According to ML-r²SCAN+rVV10, amorphous Te-Lu-Al-O (cation ratio Te:Lu:Al = 56:39:5) (remark: a learned potential made the glass) has a formation energy per atom (E_form) of -2.16 eV per atom. At the ML-r²SCAN+rVV10 level, melt-quenched amorphous NbTaOxNy (Nb:Ta = 74:26, O:N = 38:62) (remark: a learned potential made the glass) shows a formation energy per atom (E_form) of -1.85 eV per atom. At the ML-r²SCAN+rVV10 level, amorphous Lu68Hf26Si6 oxynitride with 50% N (remark: a learned potential made the glass) shows a formation energy per atom (E_form) of -2.63 eV per atom. At the ML-r²SCAN+rVV10 level, melt-quenched amorphous AlScHfSiOxNy (Al:Sc:Hf:Si = 39:25:22:14, O:N = 56:44) (remark: a learned potential made the glass) shows a formation energy per atom (E_form) of -2.55 eV per atom. At the ML-r²SCAN+rVV10 level, amorphous Pb36Nb27Te37 (remark: a learned potential made the glass) shows a formation energy per atom (E_form) of -0.14 eV per atom. According to ML-r²SCAN+rVV10, amorphous Hf86Lu14 oxynitride with 13% N (remark: a learned potential made the glass) has a formation energy per atom (E_form) of -3.47 eV per atom. According to ML-r²SCAN+rVV10, amorphous Si47P39La14 oxide (remark: a learned potential made the glass) has a formation energy per atom (E_form) of -2.84 eV per atom. At the ML-r²SCAN level, amorphous Ni81Nb19 (remark: a learned potential made the glass) shows a formation energy per atom (E_form) of -0.06 eV per atom. According to ML-r²SCAN+rVV10, amorphous Ga30Hf38Se32 (remark: a learned potential made the glass) has a formation energy per atom (E_form) of -0.73 eV per atom. At the ML-r²SCAN+rVV10 level, melt-quenched amorphous Ta0.58Ti0.22Si0.11Al0.09O2.245 (remark: a learned potential made the glass) shows a formation energy per atom (E_form) of -3.08 eV per atom. According to ML-r²SCAN+rVV10, melt-quenched amorphous ZrHfOxNy (Zr:Hf = 70:30, O:N = 63:37) (remark: a learned potential made the glass) has a formation energy per atom (E_form) of -2.90 eV per atom. According to ML-r²SCAN+rVV10, melt-quenched amorphous Al0.57Ti0.31Sc0.12O1.655 (remark: a learned potential made the glass) has a formation energy per atom (E_form) of -3.33 eV per atom. At the ML-r²SCAN level, a-Fe0.62B0.32C0.06 (remark: a learned potential made the glass) shows a formation energy per atom (E_form) of 0.04 eV per atom. According to ML-r²SCAN+rVV10, melt-quenched amorphous Si-H-C (26 at.% H and 19 at.% C, balance Si, ρ = 1.436 g/cm³) (remark: a learned potential made the glass) has a formation energy per atom (E_form) of 0.23 eV per atom. At the ML-r²SCAN+rVV10 level, melt-quenched amorphous Ga0.35Sn0.3Se0.21S0.14 (remark: a learned potential made the glass) shows a formation energy per atom (E_form) of -0.27 eV per atom. At the ML-r²SCAN+rVV10 level, amorphous Zr-Al-Si-O (cation ratio Zr:Al:Si = 58:33:9) (remark: a learned potential made the glass) shows a formation energy per atom (E_form) of -3.46 eV per atom. At the ML-r²SCAN+rVV10 level, amorphous Ti60Y40 oxide (remark: a learned potential made the glass) shows a formation energy per atom (E_form) of -3.58 eV per atom. According to ML-r²SCAN, melt-quenched amorphous W0.35P0.65 (remark: a learned potential made the glass) has a formation energy per atom (E_form) of -0.13 eV per atom. According to ML-r²SCAN+rVV10, melt-quenched amorphous Ta0.55Ag0.02S0.43 (remark: a learned potential made the glass) has a formation energy per atom (E_form) of -0.67 eV per atom. At the ML-r²SCAN+rVV10 level, melt-quenched amorphous Hf0.58La0.23Nb0.19O1.98 (remark: a learned potential made the glass) shows a formation energy per atom (E_form) of -3.59 eV per atom. At the ML-r²SCAN+rVV10 level, melt-quenched amorphous SiCaBYOxNy (Si:Ca:B:Y = 53:23:16:8, O:N = 70:30) (remark: a learned potential made the glass) shows a formation energy per atom (E_form) of -2.50 eV per atom. According to ML-r²SCAN+rVV10, melt-quenched amorphous Hf0.74Lu0.15Zr0.11O1.925 (remark: a learned potential made the glass) has a formation energy per atom (E_form) of -3.74 eV per atom. At the ML-r²SCAN+rVV10 level, melt-quenched amorphous W0.45Y0.35H0.2 (ρ = 1.820 g/cm³) (remark: a learned potential made the glass) shows a formation energy per atom (E_form) of 0.19 eV per atom. According to ML-r²SCAN+rVV10, melt-quenched amorphous La0.57Ge0.37Se0.06 (remark: a learned potential made the glass) has a formation energy per atom (E_form) of -0.82 eV per atom.